A fitted model's guesses for materials that may not exist (not first-principles results):

Ni5PdAs [P4/mmm]
functional: ML-r2SCAN meta-GGA
phonon cutoff frequency: 288 cm⁻¹

orthorhombic Ra2PO2N2H [No. 36]
functional: ML-r2SCAN meta-GGA
phonon cutoff frequency: 3443 cm⁻¹

CuMg(OH)4 [P-1]
functional: ML-r2SCAN+U
phonon cutoff frequency: 3768 cm⁻¹

rhombohedral barium calcium vanadium oxide (BaCa2V2O8) [No. 148]
functional: ML-r2SCAN+U
phonon cutoff frequency: 933 cm⁻¹

monoclinic GdAl(BO3)2 [No. 5]
functional: ML-r2SCAN meta-GGA
phonon cutoff frequency: 1473 cm⁻¹

trigonal BaSrFe2W2O12 [No. 149]
functional: ML-r2SCAN+U
phonon cutoff frequency: 816 cm⁻¹

orthorhombic intermetallic MgCuSn2 [No. 63]
functional: ML-r2SCAN meta-GGA
phonon cutoff frequency: 232 cm⁻¹

monoclinic francium sodium molybdenum oxide (Fr2Na6Mo2O11) [No. 11]
functional: ML-r2SCAN+rVV10
phonon cutoff frequency: 920 cm⁻¹

CsTiO(AsO4) [P21/c]
functional: ML-r2SCAN meta-GGA
phonon cutoff frequency: 972 cm⁻¹

cubic intermetallic CoIr3 [No. 221]
functional: ML-r2SCAN meta-GGA
phonon cutoff frequency: 227 cm⁻¹

orthorhombic calcium beryllium sulfide (Ca2BeS3) [No. 62]
functional: ML-r2SCAN meta-GGA
phonon cutoff frequency: 594 cm⁻¹

orthorhombic potassium nickel sulfide (K2NiS2) [No. 36]
functional: ML-r2SCAN meta-GGA
phonon cutoff frequency: 361 cm⁻¹

Rb3LuNb2O8 [P-3m1]
functional: ML-r2SCAN meta-GGA
phonon cutoff frequency: 949 cm⁻¹

triclinic Zr3SeO8 [No. 2]
functional: ML-r2SCAN+rVV10
phonon cutoff frequency: 853 cm⁻¹

triclinic ordered ZnTe0.125S0.875 [No. 2]
functional: ML-r2SCAN meta-GGA
phonon cutoff frequency: 343 cm⁻¹

tetragonal gadolinium cobalt germanide (GdCo2Ge2) [No. 140]
functional: ML-r2SCAN meta-GGA
phonon cutoff frequency: 296 cm⁻¹